{"compound": "amorphous As6Ga13Ge42S39", "method": "ML-HSE06", "remark": "a learned potential made the glass", "estimated electronic gap not counting tail states [eV]": 1.86}
{"compound": "amorphous As38S20Te42", "method": "ML-r2SCAN+D3", "remark": "a learned potential made the glass", "estimated electronic gap not counting tail states [eV]": 1.19}